Machine-learning estimates, not calculations

According to ML-estimated HSE06, a complex of a N dopant on a Si site and vanadium in an interstitial position in zinc-blende Si0.5Ge0.5 (ordered alloy structure) (remark: shallow levels aren't counted) has a transition level above valence band (+1/0) of 0.48 eV. At the ML-HSE06 level, Y on Ga's site next to a vacancy of N in wurtzite GaN (remark: shallow levels aren't counted) shows a (0/-1) level measured from the valence band maximum of 3.1 eV. According to estimated HSE06, F on the Si sublattice and an interstitial N atom side by side in diamond cubic Si has a complex binding energy for total charge 0 of 2.89 eV. According to ML-predicted HSE06, a complex of a Hf atom occupying an Al site and Sb in place of one Al atom in theta-Al2O3 has a binding energy when E_F lies at mid-gap of -0.63 eV. According to ML-estimated HSE06, one Ca atom in place of a host Ga atom as a nearest neighbour of a single As vacancy in zinc-blende GaAs (F-43m) has a neutral complex dissociation energy of 2.15 eV. At the ML-estimated HSE06 level, substitutional C on the As site with a single C interstitial as its nearest neighbour in CuAu-I ordered InGaAs2 (an ordered alloy) shows a binding energy (Fermi level at the conduction band's bottom) of 1.28 eV. According to estimated HSE06, interstitial Cl beside Al replacing a Sn atom in alpha-SnO (P4/nmm) has an energy released by the reaction Al_Sn(-1) + Cl_i(+1) → Al_Sn–Cl_i(0) of 0.93 eV. According to ML-HSE06, Ba at a site normally held by Zn and a single Ag atom replacing Zn on neighbouring sites in B4 ZnO (remark: shallow levels aren't counted) has a transition level for +1/0 relative to the VBM of 0.3 eV.